Machine-learning estimates (not calculations).

ML-DFT (r2SCAN) predicts that tetragonal LiGaS2 (lithium gallium sulfide) [I-42d] (temperature: 300) has a Tr(κ_L)/3 of the isotopically pure material at 300 K (BTE, r2SCAN functional) of 15.2 W/m·K.

ML-DFT (r2SCAN) gives rhombohedral calcium aluminum germanide Ca3Al5Ge6 [R-3m] an estimated band gap of 0.00 eV.

ML-r²SCAN with HSE06 band edges predicts that Zr on B's site in SrZr(BO3)2 [P63/m] (in the growth that favours it most) (remark: further charges may be stable) has a formation energy with the Fermi level at midgap of 1.15 eV.

ML-DFT (r2SCAN) predicts that the (112) facet of tetragonal lanthanum ruthenium rhodium phosphide LaRuRhP2 [I-4m2] has a r2SCAN-calculated chlorine adsorption energy ΔE_Cl of -1.91 eV.

ML-r²SCAN+rVV10 predicts that tetragonal Ga2B14Se7 [P4_2/n] (at a temperature of 300 K) has an isotopically pure lattice thermal conductivity of 5.0 W/m·K.

ML-r²SCAN+rVV10 gives trigonal cesium rhodium cadmium hydride CsRhCdH6 [P312] a compression modulus of 25.1 GPa.

ML-r²SCAN+rVV10 gives non-crystalline Zr0.6Sc0.4O1.8 (remark: a learned potential made the glass) an energy of formation ΔE_f of -3.72 eV atom⁻¹.

ML-DFT (r2SCAN) predicts that Na2AlGaO4 [P2/m] has a high-frequency dielectric constant ε_∞ (r2SCAN) of 3.10.

ML-DFT (r2SCAN) gives the (210) surface of FrBaYWO6 [F-43m] a surface energy γ of 1.09 J m⁻².

ML-DFT (r2SCAN) gives tetragonal lead lanthanum zinc sulfide PbLa2ZnS5 [I4/mcm] (remark: without LO-TO splitting) a maximum zone-center phonon frequency (no LO-TO splitting) of 354 cm-1.

ML-DFT (r2SCAN) predicts that ZrBi [Fm-3m] has a heat of formation of -0.26 eV atom⁻¹.

ML-DFT (r2SCAN) predicts that hexagonal sodium copper selenide NaCuSe [P6_3/mmc] has a high-frequency dielectric constant ε_∞ (r2SCAN) of 7.48.

ML-hybrid DFT (HSE06) gives triclinic sodium tungsten selenide NaWSe4 [P1] an estimated band gap of 1.43 eV.

ML-r²SCAN+rVV10 gives Pm-3m YZn(110) on Pm-3m ZrRh3(111) (remark: this method failed a lab check) an ideal work of separation of 3.79 J m⁻².

ML-r²SCAN+rVV10 gives trigonal lanthanum gallium phosphide LaGa2P3 [P3m1] a plasma frequency of 1.10 eV.

ML-DFT (r2SCAN) gives a Tc3Cr/Al2O3 gate stack (remark: a learned potential made the glass; this method failed a lab check) a WF_eff of 4.19 eV.

ML-r²SCAN+rVV10 and PBEsol+U predicts that MnGeS4 [P2/m] has a static ε_r of 22.1.

ML-r²SCAN+rVV10, quasi-harmonic to first order predicts that orthorhombic iron aluminum silicide FeAlSi2 [Cmcm] has a mean linear thermal expansion coefficient at 300 K from r2SCAN of 9.2 ppm/K.

ML-DFT (r2SCAN) predicts that Sm and Te on each other's sites in Sm2S2Te [I4/mmm] (charge: 0) has a close anti-site pair energy of 6.72 eV.

ML-hybrid DFT (HSE06) predicts that the (112) surface of BiVO4 [I41/a] (from the bulk band edges) has a valence band maximum below the vacuum level of 7.77 eV.

ML-r²SCAN+rVV10 predicts that monoclinic Cs5MgSbS6 [Pm] (at a temperature of 300 K) has an isotopically pure lattice thermal conductivity of 0.35 W/m·K.

ML-DFT (r2SCAN) gives the (112) facet of triclinic dysprosium hafnium oxide Dy4Hf3O12 [P-1] (remark: 4f levels left out) a valence band maximum below the vacuum level of 6.35 eV.

ML-DFT (r2SCAN) gives triclinic Sc4Zr3O12 (scandium zirconate) [P-1] (at a temperature of 300 K) an isotopically pure lattice thermal conductivity of 3.5 W/m·K.

ML-DFT (r2SCAN) predicts that the (102) facet of tetragonal beryllium zinc telluride BeZn3Te4 [I-42m] has a valence band maximum below the vacuum level of 5.45 eV.